{"compound": "V2GaC (0001)/rhombohedral LaAlO3 (10-14) contact", "method": "ML-r2SCAN+rVV10 with HSE06 band edges", "remark": "this method failed a lab check", "Schottky barrier to the conduction band [eV]": 1.05}
{"compound": "Cr2AlC (10-10)/PtO2 (100) contact", "method": "ML-r2SCAN+rVV10 with HSE06 band edges", "remark": "this method failed a lab check", "Schottky barrier to the conduction band [eV]": 0.94}
{"compound": "Im-3m Ta(100) on Cmc21 BaMgF4(010)", "method": "ML-r2SCAN+rVV10 with HSE06 band edges", "remark": "this method failed a lab check", "Schottky barrier to the conduction band [eV]": 1.68}
{"compound": "MoP2 (010)/In4Se3 (010) contact", "method": "ML-r2SCAN+rVV10 with HSE06 band edges", "remark": "this method failed a lab check", "Schottky barrier to the conduction band [eV]": 0.26}
{"compound": "P63/mmc Ti3Al(10-10) on R-3 MgTiO3(01-12)", "method": "ML-r2SCAN+rVV10 with HSE06 band edges", "remark": "this method failed a lab check", "Schottky barrier to the conduction band [eV]": 0.93}
{"compound": "Im-3m Fe(110) on I-42m Cu2CdGeTe4(110)", "method": "ML-r2SCAN+rVV10 with HSE06 band edges", "remark": "this method failed a lab check", "Schottky barrier to the conduction band [eV]": 0.22}
{"compound": "Ti2O (01-11)/RbCaF3 (100) contact", "method": "ML-r2SCAN+rVV10 with HSE06 band edges", "remark": "this method failed a lab check", "Schottky barrier to the conduction band [eV]": 1.31}
{"compound": "MgPd (110)/RuS2 (100) contact", "method": "ML-r2SCAN+rVV10 with HSE06 band edges", "remark": "this method failed a lab check", "Schottky barrier to the conduction band [eV]": 0.19}
{"compound": "TaN (10-10) (P-6m2)/HoNiSb (110) contact", "method": "ML-r2SCAN+rVV10 with HSE06 band edges", "remark": "this method failed a lab check; 4f levels left out", "Schottky barrier to the conduction band [eV]": 0.13}
{"compound": "V3Sn (111)/RbTmS2 (0001) contact", "method": "ML-r2SCAN+rVV10 with HSE06 band edges", "remark": "this method failed a lab check; 4f levels left out", "Schottky barrier to the conduction band [eV]": 2.96}
{"compound": "Ru7B3 (11-20)/RbCaF3 (100) contact", "method": "ML-r2SCAN+rVV10 with HSE06 band edges", "remark": "this method failed a lab check", "Schottky barrier to the conduction band [eV]": 3.25}
{"compound": "Cu2SnTe3 (101)/GeAsSe (001) contact", "method": "ML-r2SCAN+rVV10 with HSE06 band edges", "remark": "this method failed a lab check", "Schottky barrier to the conduction band [eV]": 0.73}
{"compound": "Ru4Si3 (001)/hexagonal MoTe2 (0001) contact", "method": "ML-r2SCAN+rVV10 with HSE06 band edges", "remark": "this method failed a lab check", "Schottky barrier to the conduction band [eV]": 0.39}
{"compound": "Pnma NiSi(111) on Immm CsS(010)", "method": "ML-r2SCAN+rVV10 with HSE06 band edges", "remark": "this method failed a lab check", "Schottky barrier to the conduction band [eV]": 1.91}
{"compound": "LaRu2 (110)/hexagonal BN (0001) contact", "method": "ML-r2SCAN+rVV10 with HSE06 band edges", "remark": "this method failed a lab check", "Schottky barrier to the conduction band [eV]": 1.74}
{"compound": "CoGe2 (110)/BaSnO3 (100) contact", "method": "ML-r2SCAN+rVV10 with HSE06 band edges", "remark": "this method failed a lab check", "Schottky barrier to the conduction band [eV]": -0.19}
{"compound": "TiC (100)/GaP (110) contact, coincidence cell 3", "method": "ML-r2SCAN+rVV10 with HSE06 band edges", "remark": "this method failed a lab check", "Schottky barrier to the conduction band [eV]": 1.08}
{"compound": "LaRu2 (100)/BaMg2As2 (10-11) contact", "method": "ML-r2SCAN+rVV10 with HSE06 band edges", "remark": "this method failed a lab check", "Schottky barrier to the conduction band [eV]": 0.37}
{"compound": "LuMg (100)/CdGeAs2 (101) contact", "method": "ML-r2SCAN+rVV10 with HSE06 band edges", "remark": "this method failed a lab check", "Schottky barrier to the conduction band [eV]": 0.01}
{"compound": "YB2 (10-11)/SrNb2O6 (101) contact", "method": "ML-r2SCAN+rVV10 with HSE06 band edges", "remark": "this method failed a lab check", "Schottky barrier to the conduction band [eV]": 0.26}
{"compound": "Ag3Sn (001)/InGaSb2 (100) [zincblende (110)] contact", "method": "ML-r2SCAN+rVV10 with HSE06 band edges", "remark": "this method failed a lab check", "Schottky barrier to the conduction band [eV]": 0.04}
{"compound": "Ag (111)/MgAl2O4 (111) contact", "method": "ML-r2SCAN+rVV10 with HSE06 band edges", "remark": "this method failed a lab check", "Schottky barrier to the conduction band [eV]": 4.04}
{"compound": "Rh (111)/PbS (100) contact, coincidence cell 2", "method": "ML-r2SCAN+rVV10 with HSE06 band edges", "remark": "this method failed a lab check", "Schottky barrier to the conduction band [eV]": -0.07}
{"compound": "TiRu (111)/Cu2CdSiS4 (010) contact", "method": "ML-r2SCAN+rVV10 with HSE06 band edges", "remark": "this method failed a lab check", "Schottky barrier to the conduction band [eV]": 1.13}
{"compound": "WN (10-10)/Ca3Ti2O7 (100) contact", "method": "ML-r2SCAN+rVV10 with HSE06 band edges", "remark": "this method failed a lab check", "Schottky barrier to the conduction band [eV]": 0.50}
{"compound": "Mo5Si3 (100)/CaHfN2 (10-14) (R-3m) contact", "method": "ML-r2SCAN+rVV10 with HSE06 band edges", "remark": "this method failed a lab check", "Schottky barrier to the conduction band [eV]": 0.05}
{"compound": "Zr9S2 (001)/NaInSe2 (10-14) contact", "method": "ML-r2SCAN+rVV10 with HSE06 band edges", "remark": "this method failed a lab check", "Schottky barrier to the conduction band [eV]": -0.07}
{"compound": "P6/mmm VB2(10-11) on P63/mmc BN(0001)", "method": "ML-r2SCAN+rVV10 with HSE06 band edges", "remark": "this method failed a lab check", "Schottky barrier to the conduction band [eV]": 2.85}
{"compound": "Ni2In3 (0001)/AlF3 (0001) contact", "method": "ML-r2SCAN+rVV10 with HSE06 band edges", "remark": "this method failed a lab check", "Schottky barrier to the conduction band [eV]": 2.89}
{"compound": "Pd2Si (11-21)/V2O5 (001) contact", "method": "ML-r2SCAN+rVV10 with HSE06 band edges", "remark": "this method failed a lab check", "Schottky barrier to the conduction band [eV]": 0.33}
{"compound": "HfSi (001)/CaZrO3 (001) contact", "method": "ML-r2SCAN+rVV10 with HSE06 band edges", "remark": "this method failed a lab check", "Schottky barrier to the conduction band [eV]": 1.36}
{"compound": "Ta4AlC3 (0001)/ilmenite-type CaSnO3 (0001) contact", "method": "ML-r2SCAN+rVV10 with HSE06 band edges", "remark": "this method failed a lab check", "Schottky barrier to the conduction band [eV]": 0.08}